According to ML-r2SCAN meta-GGA, Al2Au2Zr (space group P4/nmm) has an electronic DOS g(EF) of 0.386 per eV per atom.
According to ML-r2SCAN meta-GGA, SnRh2SrSb (space group P4/nmm) has an electronic DOS g(EF) of 0.62 per eV per atom.